Surrogate-model predictions

## fcc Au(110) grown on cubic Ge(110)
estimated r²SCAN+rVV10 results
remark: this method failed a lab check: work of separation
work of separation W$_{sep}$: 2.03 J m-2

## B2 TiRe(110) grown on trigonal MgI$_{2}$(01-11)
estimated r²SCAN+rVV10 results
remark: this method failed a lab check: work of separation
work of separation W$_{sep}$: 1.22 J m-2

## I4/mmm SrGa4(112) on I4/mmm BaO2(001)
estimated r²SCAN+rVV10 results
remark: this method failed a lab check: work of separation
work of separation W$_{sep}$: 1.18 J m-2

## orthorhombic PtGe$_{2}$(110) grown on wurtzite CuI(0001)B
estimated r²SCAN+rVV10 results
remark: this method failed a lab check: work of separation
work of separation W$_{sep}$: 0.26 J m-2

## Pmmn Cu3Ge(100) on Fm-3m Co2MnSi(111)
estimated r²SCAN+rVV10 results
work of separation W$_{sep}$: 3.28 J m-2

## Fd-3m ScNi2(100) on P42/mnm ZnF2(100)
estimated r²SCAN+rVV10 results
remark: this method failed a lab check: work of separation
work of separation W$_{sep}$: 3.22 J m-2

## rhombohedral LiPb(11-20) grown on antiperovskite K$_{3}$AuO(100)
estimated r²SCAN+rVV10 results
remark: this method failed a lab check: work of separation
work of separation W$_{sep}$: 0.54 J m-2

## R-3m Ba3As2O8(0001) on R-3m Cs2O(0001)
estimated r²SCAN+rVV10 results
work of separation W$_{sep}$: 0.29 J m-2